At the ML-DFT-r2SCAN level, the amorphous ZrO2–largely disordered NiZr interface, with 4.5 interfacial O atoms per nm² (remark: a learned potential made the glass) shows an unrelaxed W_sep of 4.1 J/m^2.

At the ML-DFT-r2SCAN level, the amorphous ZrO2–Ti3Y interface, with 4.5 interfacial O atoms per nm² (remark: a learned potential made the glass) shows an unrelaxed W_sep of 4.2 J/m^2.

At the ML-r2SCAN with hybrid band edges level, amorphous AlScO3 on monolayer WSe2 (remark: a learned potential made the glass; this method failed a lab check) shows a ΔEc (barrier for electrons) of 1.9 eV.

At the ML-DFT-r2SCAN level, Au4 Ca1 Mg6 Pt1 in Pm, No. 6 shows a compression modulus of 74 GPa.